Estimates, from a fitted model

Table. ML-estimated fundamental band gap [eV].
orthorhombic S<sub>4</sub>SbTa (Pna2<sub>1</sub>) is 1.42
Ba<sub>1.8</sub>Sr<sub>0.2</sub>CaWO<sub>6</sub> is 3.59
Tl3SbSe2O5 is 2.46
Tl<sub>2</sub>Mg(GeSe<sub>3</sub>)<sub>2</sub> is 1.73
Ge<sub>0.85</sub>Si<sub>0.15</sub>O<sub>2</sub> is 5.30
Sn<sub>2</sub>SbS<sub>1.7</sub>Se<sub>0.3</sub>I<sub>3</sub> is 1.57
Mn<sub>0.1</sub>Mg<sub>1.9</sub>PN<sub>3</sub> is 4.27
LiIn(ClO<sub>3</sub>)<sub>4</sub> is 6.25
tetragonal MgAg<sub>2</sub>SiSe<sub>4</sub> (I-4) is 2.48
Ga1.9Cu0.1Se2.85 is 2.01
Nd<sub>3</sub>Al<sub>5</sub>O<sub>12</sub> is 5.88
BaYAsO is 1.45
RbFe<sub>1.8</sub>Bi<sub>1.2</sub>O<sub>5</sub> is 1.88
LiCdPO3 is 4.47
Cr4Co3P6S24 is 1.35
Ag<sub>6</sub>WO<sub>6</sub> is 1.95
NaCeSe3 is 1.58
Eu<sub>2</sub>Ge<sub>3</sub>Te<sub>6</sub>Se is 0.97
Ag<sub>3</sub>In<sub>2</sub>Al<sub>0.5</sub>Sc<sub>0.5</sub>Se<sub>6</sub> is 1.58
Pr<sub>0.5</sub>La<sub>1.5</sub>B<sub>2</sub>MoO<sub>9</sub> is 3.65
Tl<sub>3</sub>TaTe<sub>4</sub> is 1.21
Ba<sub>2</sub>ZrSb<sub>4</sub>S<sub>10</sub> is 1.73
Hf<sub>0.91</sub>Fe<sub>0.09</sub>S<sub>2</sub> is 1.74
CsLa<sub>0.15</sub>Yb<sub>0.85</sub>ZnS<sub>3</sub> is 2.71